compound, space group, system, theory, remark, result
P4/nmm TaMoN(001) on R-3c AlF3(11-20), -, -, ML-r²SCAN+rVV10 with HSE06 band edges, this method failed a lab check, hole barrier 7.93 eV
La4Zn8Ge3RuO24, P21/c, -, ML-r2SCAN, -, vibrational free energy (100 K) 59.8 meV/atom
BeCdSi2P4, I-4, "O at the P position, at the chemical potential limit most favorable to the defect", ML-r²SCAN with HSE06 band edges, further charges may be stable, formation energy with Fermi level at valence band top (charge -1) 4.10 eV
NiV3S6, R-3, -, ML-r2SCAN, -, states at the Fermi level 0.400 per eV per atom